Estimates, from a fitted model

Each compound, then its ML-estimated Young modulus [GPa]
Nb2H3C3N2 127
SmTiSb (P4/nmm) 97
Ga(FeB)2 250
Ta2Pd3WO11 156
Mg2.95Y0.05Sb2 (P-3m1) 40.7
Al0.8Fe0.5056Co5.8144W0.88 276
NaAlH6O2 44.2
Er2O21Sc2Si6Tb2 182
Ti0.36Ta0.387Nb0.043V0.21C 498
Al0.53Ga0.47Bi0.0318As0.9682 104
Yb1.5Sc0.5Si2O7 (C2/m) 196
Zr2.3Pt2Sn0.7 156
Se0.99S0.01O2 33.5
Al4P3 114
TbZrZnGa 122
AgCr2 154
Si8Ni7Au (P-1) 192
V2SC 270
CeFe2Si2 177
Ti0.4224Co0.0176Ta0.48V0.08Si 289
Ta0.18V0.82N (Fm-3m) 385
Hf0.53Nb0.47B2 (P6/mmm) 559
Ti0.58Zr0.42B2 (P6/mmm) 552
Ti0.27Ta0.73C 522